Machine-learning estimates for real and hypothetical materials (not calculations):

MgIn2Se2S2 [R-3m, No. 166] by ML-hybrid DFT (HSE06) → refractive index 2.35
Zn2Si2SbP3 [C2, No. 5] by ML-hybrid DFT (HSE06) → refractive index 3.17
Ba6Fe7Pd3W2O30 [P-1, No. 2] by ML-r2SCAN+U and HSE06 → refractive index 2.50
TmVO3 [Pnma, No. 62] by ML-hybrid DFT (HSE06) → refractive index 2.16
Sn2TeS6 [R3, No. 146] by ML-hybrid DFT (HSE06) → refractive index 2.95
K2Sr4CdInIrO10 [P21, No. 4] by ML-r2SCAN and HSE06 → refractive index 1.99
MgMn3Br8 [R-3m] by ML-hybrid DFT (HSE06) → refractive index 1.88
MgSc2V2Cd2O11 [Pbcm, No. 57] by ML-hybrid DFT (HSE06) → refractive index 1.97
YIn3O6 [Pcca, No. 54] by ML-hybrid DFT (HSE06) → refractive index 2.03
RhNbO4 [Imma] by ML-hybrid DFT (HSE06) → refractive index 2.40
BiCdF5 [C2/c, No. 15] by ML-hybrid DFT (HSE06) → refractive index 1.592
Nb3In2Te5 [I-43m, No. 217] by ML-DFT (r2SCAN) → refractive index 4.71